Machine-learning estimates for real and hypothetical materials (not calculations)

* Ca3Pm6Hf3Re8O20 [P-1]: ML-r²SCAN+U elastic constant (C11) 305 GPa
* Sr3Pd4 [P31]: ML-r²SCAN elastic constant (C11) 82 GPa
* CoGe4 [R-3m]: ML-r²SCAN elastic constant (C11) 177 GPa
* La6MgGe2S14 [P-6c2]: ML-r²SCAN+rVV10 elastic constant (C11) 113 GPa
* orthorhombic intermetallic Ba$_4$Zn$_3$Fe [Pmm2]: ML-r²SCAN elastic constant (C11) 33 GPa
* monoclinic CaZn$_2$Ga$_2$As$_3$Au [Cc]: ML-r²SCAN elastic constant (C11) 116 GPa
* triclinic CH$_5$PO$_3$N$_2$ [P$\bar{1}$]: ML-r²SCAN elastic constant (C11) 47 GPa
* triclinic Sm$_5$AlP$_8$O$_{21}$ [P$\bar{1}$]: ML-r²SCAN elastic constant (C11) 136 GPa